# Neural-network predictions for possibly hypothetical materials (not simulated directly)

[ML-r2SCAN with HSE06 band edges] film of Nb3Ga on GaN(0001) (remark: this method failed a lab check): electron barrier height = 0.7 eV
[ML-r2SCAN with HSE06 band edges] film of TiCu2Al on Ge(110) (remark: this method failed a lab check): electron barrier height = 0.4 eV
[ML-r2SCAN with HSE06 band edges] film of Ru2B3 on F-terminated diamond(100) (remark: this method failed a lab check): electron barrier height = 1.5 eV
[ML-r2SCAN with HSE06 band edges] film of Ta3Sn on Ge(111) (remark: this method failed a lab check): electron barrier height = 0.6 eV
[ML-r2SCAN with HSE06 band edges] ScCu on H-terminated diamond(111) (remark: this method failed a lab check): electron barrier height = 4.2 eV
[ML-r2SCAN with HSE06 band edges] film of ScCu2Ga on 6H-SiC(000-1) (remark: this method failed a lab check): electron barrier height = 0.9 eV
[ML-r2SCAN with HSE06 band edges] film of TiPt8 on O-terminated diamond(110) (remark: this method failed a lab check): electron barrier height = 3.5 eV
[ML-r2SCAN with HSE06 band edges] BaSi6 on Si(110), with segregated B (remark: this method failed a lab check): electron barrier height = 0.8 eV